Output of a DFT surrogate for possibly hypothetical materials (not first-principles results).

Sr3In8GaC2 (P-1, triclinic) / ML-r2SCAN / shear modulus μ: 22 GPa
largely disordered NY gate electrode on a-ZrO2 / ML-r2SCAN (remark: a learned potential made the glass) / rigid work of separation: 3.1 J m⁻²
Cu2CdGeTe3S (Cm, monoclinic), Tm_Cd / ML-r²SCAN+rVV10 with HSE06 band edges (remark: further charges may be stable; 4f levels left out) / ε(+1/0) − E_v: 0.8 eV
KY2PS2 (P-3m1, trigonal) / ML-r²SCAN+rVV10 / incompressibility: 58 GPa
Hg0.6875Mg0.3125Se/MgS0.625Te0.375 on a (001) AlAs substrate / ML-HSE06+SOC (remark: this method failed a lab check) / CBO (second layer − the first layer): 1.7 eV
Ca3Rh gate electrode on a-HfO2 / ML-r2SCAN (remark: a learned potential made the glass) / rigid work of separation: 2.7 J m⁻²
MnGa2In6 (P-62m, hexagonal) / ML-r2SCAN / incompressibility: 48 GPa
Na2LaTcO6(10-1) slab (P21, monoclinic) / ML-r2SCAN / E_surf: 0.6 J m⁻²
Al0.75Ga0.25As0.3125P0.5625Sb0.125/Ge on Si(110) / ML-HSE06+SOC (remark: this method failed a lab check) / VBO (first layer − the second layer): -1.1 eV
HfW7 (Im-3m, cubic) / ML-r2SCAN / direction-averaged coefficient of linear thermal expansion (CLTE) at 300 K: 5 ppm/K
BaHf2CdS6 (Pmn21) / ML-HSEsol (remark: without LO-TO splitting) / highest optical phonon frequency at Γ: 403 cm^-1
tetragonal SnF4 (001) deposited on cubic Ge (100), coincidence cell 2 / ML-r²SCAN+rVV10 (remark: this method failed a lab check) / interface separation energy: 0.6 J m⁻²
CaIn2P2 (R-3m, rhombohedral) / ML-HSE06 / high-frequency dielectric constant: 10
ordered Sc0.5Ga0.5N (R-3m, rhombohedral) / ML-DD-r²SCANH with spin-orbit coupling / estimated band-gap energy: 2.8 eV
a-Si0.31S0.69 / ML-r²SCAN+rVV10 (remark: a learned potential made the glass) / mass density (ρ): 2.0 g/cm³
KCrMo2O8 (C2/c, monoclinic) / ML-r²SCAN+U / incompressibility: 37 GPa